These calculated values have been blurred a little, so none is exact

{"compound": "monoclinic HfO2", "space_group": "P21/c", "system": "nearest-neighbor pair of Sn in place of one Hf atom and Al substituting for Hf", "method": "approximate HSE06", "location of ε(-1/-3) above the valence band edge [eV]": 4.8}